Estimates, from a fitted model

Table. ML-estimated forbidden gap [eV].
TiSeO 0.51
Pr2N5H7F4O14 (space group No. 9) 4.29
CsZn0.05Cd0.95Cl3 4.83
BaCr2Se4 1.08
CuS3F 2.00
Ni0.96Cu0.04O 3.45
Sr3Ti2O5H4 1.62
Pd4OS3 0.94
In0.98Al0.02N 0.95
VSbOs 0.75
AgSn0.6Sb0.4Se2 0.81
AlHo3O6 6.13
TlSb0.85Gd0.15Te3 0.42
SmP4HO11.6S0.4 6.87
CuAl0.93In0.07S2 3.24
HgI0.96Br0.04 2.27
Sc2HgTe4 0.45
Pb2Se0.92S1.08 0.29
CsVPbO4 3.14
CsMg4In2B3O12 4.35
Se0.95Te0.05 1.71
Ga1.2Sb0.8Se0.03 0.63
Sn0.99Cd0.01O2 (space group No. 136) 3.78
RbLu7Se11 1.82